Machine-learning estimates, not calculations

Q: What does ML-estimated HSE06 give for the nearest-neighbour configuration of a single La atom replacing Hf and Na substituting for Hf in monoclinic HfO2?
A: The binding energy with the Fermi level at the host's own trapped hole's level is 0.46 eV.